Estimates, from a fitted model

# ML-estimated longitudinal sound speed [km/sec]; ML-estimated volume per atom [Å³]
Mg2Si0.49Sn0.5Sb0.0096P0.0004, 6.0 24
CeIn7Pt1.8Ni0.2, 3.60 23
Cd$_{0.1}$Mg$_{1.9}$Si$_{0.79}$Sn$_{0.2}$Sb$_{0.01}$ (Fm$\bar{3}$m), 6.5 22
ScAg$_2$OF$_3$, 4.30 13.9
Sr$_3$Bi$_2$, 3.07 38
TiCoP (F$\bar{4}$3m), 7.7 12.4
Ag$_2$O$_{0.95}$Te$_{0.05}$, 3.40 17.1
Na$_{15}$SrAgSn$_3$Sb$_{10}$, 3.19 29